Calculated results with some random noise added

| Crystal | System | Method | Remark | Transition level ε(+1/-1) measured from the VBM [eV] |
|---|---|---|---|---|
| ferroelectric orthorhombic HfO<sub>2</sub> | Ta–Mg complex (Ta<sub>Hf</sub>–Mg<sub>Hf</sub>) | approximate HSE | the host may rearrange around Mg_Hf–Ta_Hf(+1) | 1.34 |